Neural-network predictions

We ran ML-r2SCAN+rVV10 on a film of Pd (001) on CaSnO₃ (001) (orthorhombic perovskite structure) (remark: this method failed a lab check) and found that its separation work is 1.64 J/m^2.

When a film of NiAl (110) on YVO₄ (110) (zircon structure) is calculated with ML-r2SCAN+rVV10 (remark: this method failed a lab check), the separation work is 0.79 J/m^2.